Compound; Symmetry; Method; Remark; Result
In6SiSnS9; P21/c; ML-r2SCAN and r2SCAN+rVV10; -; electronic dielectric constant 8.0
Ge solute in Cu at 900 K; -; ML-r2SCAN; -; grain-boundary segregation free energy ΔG_seg -0.4 eV
Sr4LaSbTe2Se2; R3m; ML-r2SCAN+rVV10; -; mh 0.6 m₀
amorphous SiO2/HfO2 with an oxide layer of 50% La and 50% Lu; -; ML-r2SCAN; "a learned potential made the glass; this method failed a lab check; the HfO2 is largely crystalline"; threshold voltage shift -0.45 V